Estimated by a model fitted to DFT

Compound, Symmetry, System, Method, Result
GaSb-I, -, Cl-on-Sb substitution immediately neighbouring Al occupying one Ga site, ML-HSE06, binding energy (positive if they attract) (Al_Ga(0) + Cl_Sb(+2) → Al_Ga–Cl_Sb(+2)) 0.24 eV
wurtzite GaN, P63mc, V_N-Ga_i pair, ML-predicted HSE06, pair binding energy for a Fermi level at mid-gap 1.31 eV
α-Al2O3, R-3c, Ga on O's site next to La on Al's site, ML-HSE06, energy gain upon Ga_O(+5) + La_Al(0) → Ga_O–La_Al(+5) 1.86 eV
tetragonal SrTiO3, -, nearest-neighbour pair of F occupying one O site and an interstitial Mn atom, surrogate HSE06, equilibrium binding energy at the host's own trapped hole's level -0.2 eV
zinc-blende CdTe, F-43m, one Mg atom in place of a host Cd atom adjacent to a single B atom replacing Cd, ML-HSE06, binding energy at E_F = the valence band's top 0.08 eV
bixbyite Sc2O3, -, N on O's site next to Re on Sc's site, ML-predicted HSE06, "complex binding energy, N_O(+1) + Re_Sc(+2) → N_O–Re_Sc(+3) 0.34 eV"
α-quartz SiO2, -, Nb in place of one Si atom beside substitutional As on the Si sublattice, surrogate HSE06, binding energy for all-neutral constituents 2.48 eV
4H-SiC, -, In_C-Ti_Si complex, ML-HSE06, binding energy for In_C(-1) + Ti_Si(0) → In_C–Ti_Si(-1) 0.56 eV
rutile GeO2, P42/mnm, Si-on-Ge substitution immediately neighbouring a single C atom replacing O, ML-predicted HSE06, stabilization energy of the pair in C_O(+6) + Si_Ge(0) → C_O–Si_Ge(+6) 0.42 eV
o-HfO2, Pca21, nearest-neighbor pair of Lu substituting for Hf and substitutional Al on the Hf sublattice, ML-estimated HSE06, binding energy of the complex formed via Al_Hf(+1) + Lu_Hf(+1) → Al_Hf–Lu_Hf(+2) 1.24 eV
wurtzite AlN, P63mc, complex of Sc in place of one Al atom and Te at a N site, estimated HSE06, binding energy (Fermi level at the conduction band's bottom) 0.6 eV
wurtzite ZnO, -, Lu on Zn's site next to Nb on Zn's site, ML-estimated HSE06, binding energy for all-neutral constituents -0.2 eV
diamond cubic Si, Fd-3m, nearest-neighbour pair of substitutional Ge on the Si site and Pd occupying one Si site, surrogate HSE06, "complex binding energy, Ge_Si(0) + Pd_Si(+1) → Ge_Si–Pd_Si(+1) 0.07 eV"
bixbyite In2O3, -, F on O's site next to Se on O's site, estimated HSE06, energy released by the reaction F_O(+1) + Se_O(+4) → F_O–Se_O(+5) -1.03 eV
monoclinic ZrO2, -, Ag_Zr-F_O pair, ML-predicted HSE06, stabilization energy of the pair in Ag_Zr(+1) + F_O(+1) → Ag_Zr–F_O(+2) 0.17 eV
zinc-blende GaP, F-43m, Mg occupying one Ga site in the first coordination shell of Nb at a site normally held by Ga, ML-estimated HSE06, binding energy (positive if they attract) (Mg_Ga(-1) + Nb_Ga(+2) → Mg_Ga–Nb_Ga(+1)) 0.68 eV